ML-r2SCAN+rVV10 predicts that amorphous Sb0.35Si0.27Te0.27P0.11 (remark: a learned potential made the glass) has a Young's modulus E of 32.4 GPa.
ML-r2SCAN+rVV10 gives amorphous Sn71Ga16Hf13 oxynitride with 30% N (remark: a learned potential made the glass) a Young's modulus E of 126 GPa.
ML-r2SCAN+rVV10 gives amorphous Ta44Ti43Bi13 oxide (remark: a learned potential made the glass) a Young's modulus E of 94 GPa.
ML-r2SCAN gives Ta0.47W0.3Si0.23 glass (remark: a learned potential made the glass; the modulus is about 15% above a fully relaxed glass's) a Young's modulus E of 206 GPa.
ML-r2SCAN+rVV10 gives amorphous Hf0.6Al0.26Zr0.14O1.87 (remark: a learned potential made the glass) a Young's modulus E of 152 GPa.
ML-r2SCAN+rVV10 gives amorphous W0.62In0.28Ge0.1O2.48 (remark: a learned potential made the glass) a Young's modulus E of 45.8 GPa.
ML-r2SCAN+rVV10 predicts that amorphous silicon magnesium oxynitride (Si0.82Mg0.18O1.687N0.089) (remark: a learned potential made the glass) has a Young's modulus E of 80 GPa.
ML-r2SCAN+rVV10 gives amorphous K0.68Ti0.22Bi0.1O0.93 (remark: a learned potential made the glass) a Young's modulus E of 32.5 GPa.
ML-r2SCAN+rVV10 gives SiMgTiON glass (28 at.% Si, 5.1 at.% Mg, 3.3 at.% Ti, 56.1 at.% O and 7.6 at.% N) (remark: a learned potential made the glass) a Young's modulus E of 90 GPa.
ML-r2SCAN+rVV10 gives amorphous carbon-hydrogen (64 at.% C and 36 at.% H, mass density 2.521 g cm⁻³) (remark: a learned potential made the glass) a Young's modulus E of 409 GPa.
ML-r2SCAN+rVV10 predicts that amorphous Te29Ga10S61 (remark: a learned potential made the glass) has a Young's modulus E of 19.5 GPa.
ML-r2SCAN+rVV10 gives amorphous Sr56Si29Y15 oxide (remark: a learned potential made the glass) a Young's modulus E of 66 GPa.
ML-r2SCAN+rVV10 gives amorphous Te0.65W0.35 (remark: a learned potential made the glass) a Young's modulus E of 36.2 GPa.
ML-r2SCAN+rVV10 predicts that amorphous Ge0.45Te0.38As0.17 (remark: a learned potential made the glass) has a Young's modulus E of 32.4 GPa.
ML-r2SCAN+rVV10 predicts that amorphous Ti0.5Al0.5O1.75 (remark: a learned potential made the glass) has a Young's modulus E of 144 GPa.
ML-r2SCAN+rVV10 predicts that amorphous Al0.58Zr0.28Ti0.14O1.71 (remark: a learned potential made the glass) has a Young's modulus E of 146 GPa.